Machine-learning estimates, not calculations

estimated r2SCAN+rVV10 gives BaMoO3(110) [Pm-3m] on pentatantalum trisilicide (110) [I4/mcm] a work of separation of 2.5 J/m^2.
estimated r2SCAN+rVV10 predicts that dinickel silicide (101) [Pnma] on germanium telluride (111) [Fm-3m] (remark: this method failed a lab check: work of separation) has a work of separation of 1.6 J/m^2.